Estimates, from a fitted model

Table. ML-estimated heat conductivity [W/(cm K)].
Tm₂CuS₄ = 0.0178
YNiIr = 0.119
C6.65Si0.35H11 = 0.0324
SrRbCsFeF₆ = 0.0101
NaGaSe2 = 0.0162
F-43m TaBeSb = 0.201
Li₀.₀₀₅Cu₀.₀₄₅As₁.₉Te₂.₉ = 0.0102
ZrGePd = 0.056
Ho₂Er₂Lu₂Si₆O₂₁ = 0.0391
Cs₃YbF₆ = 0.0121
Rb₃Bi₂I₆Cl₃ = 0.00236
Mn₀.₉₅Ca₀.₀₅As₀.₉₆₈ = 0.064
Al₈CdTe₄S₉ = 0.0165
Ni₀.₉₅La₀.₀₅O = 0.140
TlAgS2 = 0.0106
PCl₃S = 0.0124
SeNi₂ = 0.116
C₂Cd₆Si₅ = 0.116
Mg5Sn2As6 = 0.0188
AsNi₆Te₈ = 0.118
Ba₂FePO₆ = 0.0341
Hg3Sb2 = 0.051
Ia-3d Yb3Y5O12 = 0.055
IrPH₂F₁₀ = 0.0134
NbCu3Se1.5S2.5 = 0.0284
PtBr₂ = 0.0378
CaHfZrSe₅ = 0.0118
FeB2S2Br3O7 = 0.0267
SrZr₀.₁₄Ti₀.₈₆O₃ = 0.055
SrRbF₃ = 0.0237
Cd₂ZnAs₂ = 0.0141
Pnma LiAg2I3 = 0.00222